Estimates from a network trained on simulations for real and hypothetical materials (not first-principles results).

With ML-r2SCAN+rVV10 with HSE06 band edges, we obtain for ScPO4 (100) covered by Cu (111) an electron barrier height of 2.10 eV.